- orthorhombic Pb$_{2}$SrSe$_{3}$ in Immm: ML-hybrid DFT (HSE06) predicted electronic band gap 1.79 eV
- CrHfSbO6 in P42nm: ML-hybrid DFT (HSE06) predicted electronic band gap 4.35 eV
- monoclinic FeBeS$_{4}$ in P2$_{1}$/c: ML-hybrid DFT (HSE06) predicted electronic band gap 1.88 eV
- orthorhombic PbBaS$_{3}$ in Pnma: ML-hybrid DFT (HSE06) predicted electronic band gap 0.82 eV
- orthorhombic C$_{6}$H$_{8}$MnN$_{2}$O$_{4}$S in Cmcm: ML-hybrid DFT (HSE06) predicted electronic band gap 3.74 eV
- triclinic CuYMnSeS$_{2}$ in P$\bar{1}$: ML-GW (G₀W₀@r²SCAN) predicted electronic band gap 2.13 eV
- cubic Ti$_{2}$Tl$_{2}$O$_{5}$ in Fm$\bar{3}$m: ML-hybrid DFT (HSE06) predicted electronic band gap 2.95 eV
- monoclinic C$_{4}$H$_{10}$CdP$_{6}$OSe$_{2}$ in P2/c: ML-hybrid DFT (HSE06) predicted electronic band gap 3.69 eV
- orthorhombic NbFr$_{5}$O$_{4}$F$_{2}$ in Amm2: ML-hybrid DFT (HSE06) predicted electronic band gap 4.42 eV
- BaB2O4 in R3c: ML-hybrid DFT (HSE06) predicted electronic band gap 6.47 eV
- orthorhombic PbNiZnAl$_{4}$O$_{10}$ in Pmma: an ML model of an optimally tuned hybrid with spin-orbit coupling predicted electronic band gap 3.04 eV
- cubic SnZrCaGeF$_{12}$ in Fm$\bar{3}$m: ML-hybrid DFT (HSE06) predicted electronic band gap 5.74 eV
- triclinic W$_{3}$Mg$_{4}$Hg$_{4}$Ca$_{4}$TeO$_{24}$ in P1: ML-hybrid DFT (HSE06) predicted electronic band gap 3.45 eV
- orthorhombic CuSO$_{4}$ (cupric sulfate) in Pna2$_{1}$: ML-hybrid DFT (HSE06) predicted electronic band gap 3.90 eV
- trigonal CrCa$_{2}$AuH$_{8}$ in P$\bar{3}$m1: ML-hybrid DFT (HSE06) predicted electronic band gap 0.08 eV
- RbCeCdSe3 in Cmcm: ML-hybrid DFT (HSE06) predicted electronic band gap 3.09 eV